Estimates for ideal, clean interfaces

cubic LaCd(110)/β-Mo2N(100) was studied in surrogate r²SCAN+rVV10, where its interfacial work of separation equals 2.4 J/m^2.